# Properties predicted by machine learning (not first-principles results)

We ran ML-HSE06 hybrid DFT on Al4 Cl1 I3 Na8 O24 (#146) and found that its predicted bandgap is 4.13 eV. We ran ML-HSE06+D3 on Cl31 Na1 Re8 S8 Te8 (#1) and found that its predicted bandgap is 2.28 eV. When Se6H4P4N2F8 (P-1) is calculated with ML-GW (G0W0 from r2SCAN), the predicted bandgap is 4.61 eV. We ran ML-HSE06 hybrid DFT on RbNaLiPS4 (I-4) and found that its predicted bandgap is 3.79 eV. When Ca2 Se4 Zr1 (#55) is calculated with ML-HSE06 hybrid DFT, the predicted bandgap is 1.60 eV. We ran ML-HSE06 hybrid DFT on Bi1 Pd2 Pr1 Rh2 Si1 (#69) (remark: 4f levels left out) and found that its predicted bandgap is 0.00 eV. When Ga2 S5 Te1 (#1) is calculated with ML-HSE06 hybrid DFT, the predicted bandgap is 2.42 eV. When Ba3WO6 (R3) is calculated with ML-DD-RSH-CAM with spin-orbit coupling, the predicted bandgap is 5.70 eV. We ran ML-HSE06 hybrid DFT on P4 Sc3 Y1 (#65) and found that its predicted bandgap is 0.00 eV. We ran ML-HSE06 hybrid DFT on B1 Li3 Se3 (#62) and found that its predicted bandgap is 3.49 eV. We ran ML-HSE06 hybrid DFT on F6 K1 Pu1 Rb2 (#14) and found that its predicted bandgap is 3.51 eV. We ran ML-G0W0 with spin-orbit coupling on Ga3 N4 Sc1 (#41) and found that its predicted bandgap is 3.44 eV.